(011) Ti3Co2Ni surface (Imma); ML-RPBE; adsorption energy of O by RPBE -2.49 eV
6H-SiC(000-1) with a TiAl overlayer; ML-r2SCAN with HSE06 band edges (remark: this method failed a lab check); electron barrier 0.63 eV
YGa9Te2Pd18 (Pnma); ML-r2SCAN; formation energy -0.62 eV/atom
Fm-3m PtSn2(110) deposited on P63/m Ca5P3O12F(0001); ML-r2SCAN+rVV10 with HSE06 band edges (remark: this method failed a lab check); electron barrier 3.90 eV
Sr4Ca3Ga (P4/mmm); ML-r2SCAN; plasma frequency 2.73 eV
Fd-3m LaNi2(100) on R-3c Al2O3(01-12); ML-r2SCAN+rVV10 (remark: this method failed a lab check); work of separation 1.72 J/m²
Ge(111) with a Nb3Au overlayer; ML-r2SCAN with HSE06 band edges (remark: this method failed a lab check); electron barrier 0.50 eV
Si0.71Ta0.29OxNy glass (N/(N+O) = 0.28); an ML model of a learned potential; density 4.09 g/cm³
(111) Be2CuGa surface (F-43m); ML-r2SCAN; surface energy 1.09 J/m2
amorphous P48Mo41Al11 oxide; ML-r2SCAN+rVV10 (remark: a learned potential made the glass); formation energy -2.38 eV/atom
InxGa1−xP (x = 0.5)/InxAl1−xP (x = 0.5625) heterostructure grown on GaAs(001); ML-HSE06+SOC (remark: this method failed a lab check); hole barrier from the first layer into the second 0.21 eV
MoGe (P-6m2), (21-30) surface; ML-r2SCAN; surface energy 1.97 J/m2